# Surrogate-model predictions

compound; space group; theory; density of states at the Fermi energy [per eV per atom]
Cu4O; P2/m, monoclinic; ML-r2SCAN; 0.19